ML-r²SCAN predicts that HfSiO4 covered by crystalline Cr3Nb, with 4.5 interfacial O atoms per nm² (remark: a learned potential made the glass) has a unrelaxed work of separation of 1.69 J/m².
ML-r²SCAN predicts that CsBaO2 (C2/c) has a shear modulus of 15.2 GPa.
ML-r²SCAN gives NbIr/InGaAs2 (110) an interface energy of 0.94 J/m².
ML-r²SCANh gives rhombohedral GaAl7O12 (R-3) an electronic permittivity of 3.14.
ML-DD-RSH-CAM gives N substituting for O in melilite-type Ba2MgGe2O7 (remark: further charges may be stable) a transition level above valence band (0/-1) of 4.20 eV.
ML-r²SCAN+rVV10 gives rhombohedral CsLi2PuCl6 (R-3) an energy of formation of -2.29 eV/atom.
ML-r²SCAN+rVV10 gives P6/mmm LaCu2(0001) on Fd-3m LaMg2(110) (remark: this method failed a lab check) a work of separation of 2.52 J/m².
ML-HSE06 with spin–orbit coupling predicts that In0.25Ga0.75As0.4375P0.5625/Al0.6875Ga0.3125As on InP(001) (remark: this method failed a lab check) has an electron barrier from the first layer into the second of 0.37 eV.